We used a machine-learned model to estimate what the named method would give for every value below; these are not calculations or measurements. Some random noise has been added.

Question: For Ca(111) on C-ended WC(0001) (tungsten carbide structure) with 4.2e14 B atoms per square centimetre between them (remark: not checked against measurements), what is the relaxed interfacial work of separation in ML-estimated r2SCAN? Answer: 3.52 J/m2.
Entry for Cu(001) on TiSi-ended Ti5Si3(10-11) (Mn5Si3 structure) with 0.32 ML of B where the two meet (remark: this method has passed no lab check, and failed one on pairs that react): ML-estimated r2SCAN+rVV10 relaxed interfacial work of separation = 3.35 J/m2.
Checked the ML-estimated r2SCAN+rVV10 relaxed work of separation for the Bi(0001)/rock salt-type MgO(001) boundary decorated with 2.8 atoms/nm² of O (remark: this method failed a lab check: a work of adhesion's change between two substrates) and got 0.5 J/m².
If you need the impurity-modified work of separation for the Mo(110)/LaScO3(001) (orthorhombic perovskite structure) junction incorporating 1.1e15 atoms/cm² of H (remark: this method failed a lab check: a work of adhesion's change between two substrates), ML-estimated r2SCAN+rVV10 gives 1.41 J/m2.
If you need the impurity-modified work of separation for the Mo(110)/orthorhombic perovskite-type LaScO3(010) interface after the addition of N at 9.2 atoms per nm² (remark: not checked against measurements), ML-estimated r2SCAN gives 0.7 J/m2.
